# Learned estimates of DFT results for materials that may not exist

monolayer MoSi2N4 on Cu(111)
functional: ML-r2SCAN+rVV10
rigid work of separation: 0.44 J/m²

Al(110)/1L-WSSe (S side down) junction
functional: ML-r2SCAN+rVV10
rigid work of separation: 0.59 J/m²

Mo(110)/1L-Bi2Se3 junction
functional: ML-r2SCAN+rVV10
rigid work of separation: 4.78 J/m²

Td-MoTe2/1L-Sb2Te3 junction
functional: ML-r2SCAN+rVV10
rigid work of separation: 0.27 J/m²

Ir(111)/1L-GaSe junction
functional: ML-r2SCAN+rVV10
rigid work of separation: 0.88 J/m²

Au(110)/1L-GeSe junction
functional: ML-r2SCAN+rVV10
rigid work of separation: 1.11 J/m²

monolayer ZrS2 on TaS2
functional: ML-r2SCAN+rVV10
rigid work of separation: 0.26 J/m²

monolayer GaSe on Nb(110)
functional: ML-r2SCAN+rVV10
rigid work of separation: 3.68 J/m²